A fitted model's guesses for real and hypothetical materials (not calculations).

Calculations on monolayer ZrS3 on NiSi2(110) with ML-r2SCAN+rVV10 yield an energy per unit area to separate the interface into unrelaxed slabs of 0.43 J m-2.
With ML-r²SCAN, we obtain for RhPb2 on a 3C-SiC (001) substrate an interfacial energy σ of 1.29 J m-2.
With ML-r²SCAN, we obtain for SrY3F11 (Pmma) an electron effective mass m* of 1.24 mₑ.
Calculations on O4PdSc2 (Pbcn) with ML-r²SCAN yield an E_form of -2.83 eV/atom.
Calculations on amorphous Sn56W26Ga18 oxide with ML-r2SCAN+rVV10 (remark: a learned potential made the glass) yield an energy of formation of -1.91 eV/atom.
With ML-r²SCAN, we obtain for a (102)-oriented Al6CaSn surface (P4/mmm) a work function φ of 3.94 eV.
With ML-r2SCAN+rVV10, we obtain for Ti3PtWC5 (P42/mcm) a predicted bandgap energy of 0.00 eV.
With ML-r2SCAN+rVV10, we obtain for AlCl4LuSe (I-4) a hole effective mass of 9.4 mₑ.
With ML-r²SCAN, we obtain for Ge16HgMg31 (I-43m) a rigidity modulus of 37.6 GPa.
Calculations on HfZn2Ge (P4/mmm) with ML-r²SCAN yield a predicted bandgap energy of 0.00 eV.
With ML-r2SCAN+rVV10, we obtain for amorphous Ni95Sr5 oxynitride with 31% N (remark: a learned potential made the glass) a tensile modulus of 97 GPa.
Calculations on rock-salt ThSe (100)/bcc W (100), fit 3 with ML-r2SCAN+rVV10 (remark: this method failed a lab check) yield a work of separation of 2.91 J m-2.